Properties predicted by machine learning for known or invented materials

amorphous SiO2/Ta2O5-doped HfO2 (12.7 mol% SiO2 and 5.8 mol% Ta2O5) | ML-r2SCAN (remark: a learned potential made the glass) | DC dielectric constant 16.7
amorphous La40Al30Ta25Zr5 oxide | ML-r2SCAN (remark: a learned potential made the glass) | DC dielectric constant 18.7
amorphous Nb49Ta44Zr7 oxide | ML-r2SCAN (remark: a learned potential made the glass) | DC dielectric constant 21.3
amorphous Zr55Al39Ti6 oxide | ML-r2SCAN (remark: a learned potential made the glass) | DC dielectric constant 18.0